The numbers that follow are not calculations or measurements: all are machine-learned estimates of what the specified method would give. Some random noise has been added.

The value we adopt for the estimated HSE06 hybrid DFT binding energy (positive if they attract) (between neutral defects) of the La-Sn pair (La<sub>Ge</sub>–Sn<sub>Ge</sub>) in zinc-blende Si<sub>0.5</sub>Ge<sub>0.5</sub> (ordered alloy phase) is 0.6 eV.
The table lists the estimated HSE06 hybrid DFT binding energy E_b (neutral pair from neutral constituents, positive means attraction) for In on Si's site next to N on Si's site in diamond cubic Si (Fd-3m) as 2.25 eV.
Going by estimated HSE06 hybrid DFT, the E_bind (neutral defects, isolated defects minus complex) for a complex of an In-on-Si substitution and a Se-on-Ge substitution in zinc-blende Si₀.₅Ge₀.₅ (ordered alloy phase) should be 1.9 eV.
[estimated HSE06 hybrid DFT] The binding energy (positive if they attract) (between neutral defects) for the iron-antimony pair (Fe_Si–Sb_Si) in zincblende Si0.5Ge0.5 (F-43m, #216, an ordered alloy) is 1.3 eV.
For a system consisting of the complex formed when interstitial Ru joins a dopant-vacancy complex of composition GaV in diamond-cubic Ge (Fd-3m), the estimated HSE06 hybrid DFT sequential binding energy (energy with which the preformed neutral cluster holds one further neutral interstitial) is 4.1 eV.
In estimated HSE06 hybrid DFT, the binding energy (positive if they attract) (between neutral defects) associated with the Ti-Ru pair (Ti(i)–Ru(Si)) in Si (silicon) is 2.0 eV.
Estimated HSE06 hybrid DFT binding energy Eb (energy released on pairing) for neutral defects for B on Si's site next to Nb on Ge's site in zinc-blende SiGe (F-43m, an ordered alloy): 1.52 eV.
For reference, the estimated HSE06 hybrid DFT pair binding energy for neutral pair from neutral constituents (positive = bound) for a S atom occupying a Ge lattice site next to a C atom occupying a Ge lattice site (SGe–CGe) in zinc-blende Si0.5Ge0.5 (atomically ordered alloy) is about 0.28 eV.
Property: association energy for neutral pair from neutral constituents (positive = bound); system: Y_Si-W_i in zinc blende SiGe (F-43m, ordered arrangement of the alloy atoms); estimated HSE06 hybrid DFT value: 2.3 eV.
We report the estimated HSE06 hybrid DFT E$_b$ for neutral defects (positive if bound) for the ($\mathrm{Cr_{i}}$–$\mathrm{Au_{Ge}}$) defect complex in zinc-blende SiGe (F$\bar{4}$3m, an ordered alloy) as 1.65 eV.
